Compound & Symmetry & Case & Method & Remark & Result \\
\hline
InGaAs (In content 37.5%)–InGaAs (In content 43.75%) heterointerface, pseudomorphic on GaAs(001) & - & - & ML-HSE06 with spin–orbit coupling & this method failed a lab check & valence band offset E_v(In0.375Ga0.625As) − E_v(In0.4375Ga0.5625As) -0.01 eV \\
orthorhombic Al7Ag & Cmmm & (021) slab & ML-r2SCAN meta-GGA & - & work function φ 4.18 eV \\
In0.6875Ga0.3125As0.4375Sb0.5625–GaAsSb (Sb content 81.25%) heterointerface, pseudomorphic on GaSb(001) & - & - & ML-HSE06 with spin–orbit coupling & this method failed a lab check & valence band offset E_v(In0.6875Ga0.3125As0.4375Sb0.5625) − E_v(GaAs0.1875Sb0.8125) -0.09 eV \\
orthorhombic Hf4Mn4ZnBi7Pd8 & Pmm2 & - & ML-HSE06 hybrid DFT & - & estimated bandgap 0.00 eV \\
monoclinic Ba5PbS6 & C2/m & - & ML-r2SCAN+rVV10 & - & effective mass of a hole (m*_h) 2.78 m₀ \\
orthorhombic Hf2Mn6Al7Mo & Imm2 & - & ML-r2SCAN meta-GGA & - & estimated bandgap 0.00 eV \\
Ho7NbMoW7O32 & P1 & Ge on O's site, in the growth that favours it most & ML-r2SCAN with HSE06 band edges & further charges may be stable & midgap formation energy 3.37 eV \\
tetragonal PtCo2 & I4/mcm & - & ML-r2SCAN+rVV10 & - & modulus of rigidity 93 GPa \\
amorphous As-Te-Sb-Si (29 at.% Te, 20 at.% Sb and 11 at.% Si, balance As) & - & - & ML-r2SCAN+D3 & a learned potential made the glass & formation energy 0.06 eV/atom \\
Sb2O2Se bilayer & - & - & ML-r2SCAN+rVV10 & this method failed a lab check & work of adhesion 0.376 J m-2 \\
CsYMnS3 & Cmcm & - & ML-r2SCAN+D4 & - & κ_L (avg., isotopically pure, 300 K, r2SCAN-BTE) 2.23 W/(m K) \\
Rh3Se8 contact on InGaAs2(001) & - & - & ML-r2SCAN with HSE06 band edges & this method failed a lab check & n-type Schottky barrier height -0.02 eV \\
Ir(001)/ZnWO4(010) (wolframite type) interface & - & - & ML-r2SCAN+rVV10 with HSE06 band edges & - & n-type Schottky barrier height 0.86 eV \\
orthorhombic Li2SiS3 & Cmc2_1 & - & ML-HSE06 hybrid DFT & - & ion-clamped dielectric constant 4.00 \\
cubic rubidium hexafluorohafnate & Fm-3m & - & ML-r2SCAN meta-GGA & - & electron effective mass 0.54 m₀ \\
In0.5625Al0.4375As0.3125P0.6875–GaAsSb (Sb content 37.5%) heterointerface, pseudomorphic on InP(001) & - & - & ML-HSE06 with spin–orbit coupling & this method failed a lab check & conduction band offset E_c(GaAs0.625Sb0.375) − E_c(In0.5625Al0.4375As0.3125P0.6875) -0.36 eV \\